A fitted model's guesses for real and hypothetical materials

KTlIn2Br4 (space group P2/m); ML-r²SCAN+rVV10; formation energy E_f calculated with spin–orbit coupling (SOC) -1.04 eV atom⁻¹
CuPd (110)/B-terminated ZrB2 (0001); ML-r²SCAN+rVV10; metal–substrate distance 1.86 Å
orthorhombic VOF3 (space group Cmcm, orthorhombic); ML-r²SCAN+rVV10; transverse speed of sound 2.53 km s⁻¹
PdZn5 (space group Pmmn); ML-r2SCAN; largest intraband plasma frequency 8.52 eV
hexagonal Na2AsF5 (space group P-62c, hexagonal); ML-r²SCAN with spin–orbit coupling; SOC-induced valence-band spin splitting 0.00 meV
Sr2ZnN (space group Amm2); ML-r2SCAN; position of the reflectivity dip 520 nm
tetragonal Zn2CrF6 (space group P42/mnm, tetragonal); ML-r²SCAN+U; molecular-field ordering temperature 5.3 K
Sr3La2Co4GaO15 (space group P1); ML-r²SCAN+U; spin polarization P at the Fermi energy 96 %